Source of all values: a machine-learned model estimating the named method's output, not calculations or measurements. Some random noise has been added.

In surrogate HSE06, the binding energy (separated minus paired, all defects neutral) associated with a single Sb atom replacing O in the first coordination shell of B on the La sublattice in hexagonal La2O3 is 2.0 eV.
For substitutional Ni on the Mo site directly beside the N_S substitutional defect in monolayer MoS2, surrogate HSE06 gives the binding energy (cost of moving the two defects far apart, all species neutral) as 0.7 eV.
Note that the surrogate HSE06 pair binding energy (neutral charge states, negative if unbound) for a pair of adjacent defects in quartz-type GeO2 comprising an interstitial Ti atom and H occupying one O site is about 0.7 eV.
The surrogate HSE06 functional places the neutral-pair binding energy for the Na_i defect immediately neighbouring the Sb_O substitutional defect in rutile SnO2 at 0.1 eV.
The surrogate HSE06 data give the complex binding energy (sum of the two neutral formation energies minus that of the neutral pair) for an extra Sc atom between lattice sites next to one S atom in an interstitial position in C as about 5.7 eV.
In the case of an extra Al atom between lattice sites paired with an extra Mn atom between lattice sites at nearest-neighbour distance in In0.5Ga0.5As, with In and Ga in alternate (001) planes (the real alloy is mostly random), the binding energy (cost of moving the two defects far apart, all species neutral) from surrogate HSE06 is about 1.3 eV.
For a system consisting of a vacancy on the O sublattice as a nearest neighbour of Be substituting for Zr in ZrO2, the surrogate HSE06 binding energy (cost of moving the two defects far apart, all species neutral) is 6.0 eV.
The surrogate HSE06 pair binding energy (energy of the isolated neutral defects minus that of the neutral pair) for one Hf atom in place of a host Te atom directly beside one Li atom adsorbed on the sheet in monolayer MoTe2 is 1.3 eV.
The surrogate HSE06 value of the neutral-pair binding energy for the first-neighbour pair formed by Se substituting for N and interstitial Mn in cubic BN is 0.3 eV.
What does surrogate HSE06 give for the defect-pair binding energy (all species neutral, positive for attraction) of the nearest-neighbour pair of an interstitial C atom and Ba substituting for Al in LaAlO3? 2.2 eV.
Surrogate HSE06 neutral complex binding energy for the Al-on-C substitution in the first coordination shell of one Ga atom in place of a host C atom in diamond: 1.3 eV.
The surrogate HSE06 number for the pair binding energy of an extra Al atom between lattice sites captured by the La vacancy in rhombohedral LaAlO3 (remark: all defects neutral) is 9.6 eV.
The surrogate HSE06 number for the pair binding energy of one Cd atom in place of a host Be atom paired with a single Sb atom replacing Be at nearest-neighbour distance in BeO (remark: all defects neutral) is 0.9 eV.
Our surrogate HSE06 estimate of the pair dissociation energy (energy needed to split the neutral pair into isolated neutral defects) for the Pd_Si substitutional defect and an empty O lattice site side by side in SiO2 is about 4.48 eV.
Note on one H atom in place of a host N atom adjacent to a single vanadium interstitial in bulk hexagonal BN: pairing energy (isolated neutral defects minus neutral pair, positive if bound) with surrogate HSE06 is 4.0 eV.
Within the surrogate HSE06 approximation, the binding energy (neutral pair relative to its separate neutral parts, positive if bound) for substitutional Na on the Ga site in the first coordination shell of a vacancy on the Zn sublattice in InGaZnO4 (P2/m) takes the value -0.34 eV.
Question: For Mn at an interstitial site with the Se-on-O substitution as its nearest neighbour in ZrSiO4 (I41/amd) (remark: all defects neutral), what is the pairwise binding energy in surrogate HSE06? Answer: about 0.6 eV.
